Ba1 F6 Hf3 O4 [Fm3̄m], at 300 K by ML-r²SCAN => median group velocity of heat-carrying phonons 2.62 km/s
HgCd7S8 [F-43m], at 300 K by ML-r²SCAN+rVV10 => median group velocity of heat-carrying phonons 1.58 km/s
HgZn2Se2S [Cmc21], at 300 K by ML-r²SCAN+rVV10 => median group velocity of heat-carrying phonons 1.66 km/s
HgGeF6 [P-1], at 300 K by ML-r²SCAN => median group velocity of heat-carrying phonons 1.92 km/s
Al1 F12 La1 Mn1 [R3̄], at 300 K by ML-r²SCAN+U => median group velocity of heat-carrying phonons 2.29 km/s
Al1 O6 V1 Y2 [R3], at 300 K by ML-r²SCAN+U => median group velocity of heat-carrying phonons 3.73 km/s
Cu1 O2 Ta3 Te18 Ti3 V6 [Pnnm], at 300 K by ML-r²SCAN+U => median group velocity of heat-carrying phonons 1.85 km/s
La2 O6 Pb1 Sr1 [R3], at 300 K by ML-r²SCAN => median group velocity of heat-carrying phonons 2.40 km/s